Estimates from a network trained on simulations for real and hypothetical materials (not calculations):

K1 O12 P3 Th2 in C2/c, Cl at the P position (Cl_P) by ML-r2SCAN with HSE06 band edges (remark: further charges may be stable) => charge-state transition level (+1/0) referenced to the VBM 2.5 eV
Ge1 La3 Na1 S7 in P63, Na-site vacancy (V_Na) by ML-r2SCAN with HSE06 band edges (remark: further charges may be stable) => charge-state transition level (+1/0) referenced to the VBM 0.5 eV